Rough figures, taken from calculations and perturbed at random.

If you need the conduction band lineup (PbFI measured from TiNBr) for PbFI on TiNBr, approximate r2SCAN+rVV10 with HSE06 band edges gives 1.5 eV.
Note that the approximate r2SCAN+rVV10 with HSE06 band edges conduction band lineup (Mo₀.₇₅W₀.₂₅Se₂ measured from MoTeSe) for Mo0.75W0.25Se2 on MoTeSe is 0.1 eV.
The conduction band lineup (BiClTe measured from HfS₃) obtained with approximate r2SCAN+rVV10 with HSE06 band edges for a vertical BiClTe/HfS₃ heterostructure of monolayers is about 0.06 eV.
The approximate r2SCAN+rVV10 with HSE06 band edges value of the conduction band lineup (GaSe measured from BiOI) for a vertical GaSe/BiOI heterostructure of monolayers is 1.8 eV.
Within the approximate r2SCAN+rVV10 with HSE06 band edges approximation, the conduction band lineup (Mo₀.₅W₀.₅Te₂ measured from MoSTe) for a vertical MoₓW₁₋ₓTe₂ (x = 0.5)/MoSTe heterostructure of monolayers takes the value -0.71 eV.
In approximate r2SCAN+rVV10 with HSE06 band edges, the conduction band lineup (TeO₂ measured from Bi₂Se₃) associated with a vertical TeO₂/Bi₂Se₃ heterostructure of monolayers is 2.14 eV.
The predicted conduction band lineup (WSeTe measured from MoTe₂) for a vertical WSeTe/MoTe₂ heterostructure of monolayers, using approximate r2SCAN+rVV10 with HSE06 band edges, is 0.35 eV.
For a vertical BiTeBr/PbI₂ heterostructure of monolayers, the conduction band lineup (BiTeBr measured from PbI₂) expected from approximate r2SCAN+rVV10 with HSE06 band edges is -1.1 eV.
Q: What is the approximate r2SCAN+rVV10 with HSE06 band edges conduction band lineup (Mo₀.₂₅W₀.₇₅Te₂ measured from WTeS) for a vertical MoₓW₁₋ₓTe₂ (x = 0.25)/WTeS heterostructure of monolayers? A: 0.54 eV.
In the approximate r2SCAN+rVV10 with HSE06 band edges description of a vertical PtSSe/SiH heterostructure of monolayers, the conduction band lineup (PtSSe measured from SiH) is about -1.1 eV.
Approximate r2SCAN+rVV10 with HSE06 band edges | a vertical BiOCl/WSeS heterostructure of monolayers | conduction band lineup (BiOCl measured from WSeS) | -0.35 eV
[approximate r2SCAN+rVV10 with HSE06 band edges] The conduction band lineup (WSeS measured from MoS₂) for a vertical WSeS/MoS₂ heterostructure of monolayers is about 0.27 eV.
Within approximate r2SCAN+rVV10 with HSE06 band edges, the conduction band lineup (CaI₂ measured from SnSe₂) for a vertical CaI₂/SnSe₂ heterostructure of monolayers comes to 2.50 eV.
With the approximate r2SCAN+rVV10 with HSE06 band edges functional, the conduction band lineup (Mo₀.₅W₀.₅Se₂ measured from MoTe₂) for a vertical MoₓW₁₋ₓSe₂ (x = 0.5)/MoTe₂ heterostructure of monolayers works out to -0.01 eV.
For the conduction band lineup (PbI₂ measured from MgAl₂Se₄) of a vertical PbI₂/MgAl₂Se₄ heterostructure of monolayers, approximate r2SCAN+rVV10 with HSE06 band edges yields about -0.76 eV.
